At the ML-DFT-r2SCAN level, the neutral O vacancy (V_{O}) in O5 P1 Ta1 (Cc, No. 9) (O-rich) shows a defect formation energy of 4.72 eV.
At the ML-r²SCAN+rVV10 with HSE06 band edges level, orthorhombic MgGeN2(010) on top of aragonite-type LaBO3(101) shows a valence band lineup (MgGeN2 measured from LaBO3) of 1.72 eV.
At the ML-DFT-r2SCAN level, Co1 La6 Ni2 (P2_1/c, No. 14) shows an intraband plasma frequency of 1.90 eV.
At the ML-DFT-HSE06 level, amorphous Sb29Ga8Si6Se57 (remark: a learned potential made the glass) shows a predicted band gap excluding tail states of 2.02 eV.
At the ML-r²SCAN+rVV10 with HSE06 band edges level, tetragonal GeO2(100) on top of tetragonal CuGaS2(101) shows a valence band lineup (GeO2 measured from CuGaS2) of -3.13 eV.
According to ML-r²SCAN with HSE06 band edges, Al at the Si position (Al_{Si}) in Ba2 O4 Si1 (Pnma, No. 62) (remark: further charges may be stable) has a (0/1−) level relative to the valence band maximum of 1.21 eV.
According to ML-r²SCAN+rVV10, the neutral Ag vacancy (V_{Ag}) in Ag1 In1 S1 Se1 (I2_12_12_1, No. 24) (Ag-rich) has a defect formation energy of 0.80 eV.
At the ML-DFT-r2SCAN level, Mg1 S1 Se1 Zn1 (P3m1, No. 156) shows an electronic dielectric constant of 4.90.
According to ML-DFT-r2SCAN, In2 Li4 Ta1(0001) surface (R-3m, No. 166) has an E_surf of 0.52 J/m2.
According to ML-DFT-r2SCAN, B3 Mo8 (P4, No. 75) has an intraband plasma frequency of 3.42 eV.
According to ML-r²SCAN+rVV10, As1 F9 Xe2 (Cc, No. 9) has an effective mass of a hole (m*h) of 14.7 mₑ.
According to ML-RPBE, the (100) surface of VPt2Zn (P4/mmm) has a CO adsorption energy (RPBE) of -1.35 eV.
According to ML-DFT-r2SCAN, N2 O5 Ti4 (P1, No. 1) has an effective mass of a hole (m*h) of 3.10 mₑ.
At the ML-r²SCAN+rVV10 level, melt-quenched amorphous Te-Ge-Sb-Se (25 at.% Ge, 23 at.% Sb and 21 at.% Se, balance Te) (remark: a learned potential made the glass) shows a Young's modulus of 23.8 GPa.
According to ML-r²SCAN+rVV10, the fcc Pt(100)/hexagonal ZrB2(0001) interface (remark: this method failed a lab check) has a work of separation per unit area of 6.41 J/m2.
According to ML-DFT-r2SCAN, Ni1 Sn1(10-12) surface (P6_3/mmc, No. 194) has an E_surf of 1.38 J/m2.